Approximate values from a learned model for materials that may not exist

We ran ML-DFT-r2SCAN on hexagonal Ga2Nd in P6/mmm and found that its bulk resistivity at room temperature is 38.1 μΩ·cm.

When hexagonal ZnFe3Nb2 in P63/mmc is calculated with ML-DFT-r2SCAN, the bulk resistivity at room temperature is 79 μΩ·cm.

When rhombohedral Ga2Mo in R-3m is calculated with ML-DFT-r2SCAN, the bulk resistivity at room temperature is 31.7 μΩ·cm.

We ran ML-PBEsol+SOC on Hf2Ni in I4/mmm and found that its bulk resistivity at room temperature is 28.2 μΩ·cm.

We ran ML-DFT-r2SCAN on orthorhombic Y5Cu2Si10Pd6Pt2 in Imm2 and found that its bulk resistivity at room temperature is 36.1 μΩ·cm.

When orthorhombic AuCu9La2 in Cmmm is calculated with ML-DFT-r2SCAN, the bulk resistivity at room temperature is 27.1 μΩ·cm.

We ran ML-DFT-r2SCAN on orthorhombic BiAuW5 in Fmm2 and found that its bulk resistivity at room temperature is 36.4 μΩ·cm.

We ran ML-DFT-r2SCAN on Zr2RhAs in P21/m and found that its bulk resistivity at room temperature is 52 μΩ·cm.

We ran ML-DFT-PBEsol on hexagonal InRuHf in P-62m and found that its bulk resistivity at room temperature is 85 μΩ·cm.

When trigonal LiK8O in P3m1 is calculated with ML-DFT-r2SCAN, the bulk resistivity at room temperature is 6.8 μΩ·cm.

When cubic PbInCa2 in Fm-3m is calculated with ML-DFT-r2SCAN, the bulk resistivity at room temperature is 25.3 μΩ·cm.

We ran ML-DFT-PBEsol on Ti5Sb in Cmmm and found that its bulk resistivity at room temperature is 118 μΩ·cm.

When tetragonal ZnPt12Fe3 in P4/mmm is calculated with ML-PBEsol+SOC, the bulk resistivity at room temperature is 25.6 μΩ·cm.

We ran ML-DFT-r2SCAN on tetragonal GaCd6Zr6Hf in I4mm and found that its bulk resistivity at room temperature is 43.5 μΩ·cm.

When cubic Pt3V in Pm-3m is calculated with ML-DFT-PBEsol, the bulk resistivity at room temperature is 17.5 μΩ·cm.

We ran ML-DFT-r2SCAN on tetragonal Fe2DyGe2 in I4/mmm and found that its bulk resistivity at room temperature is 22.6 μΩ·cm.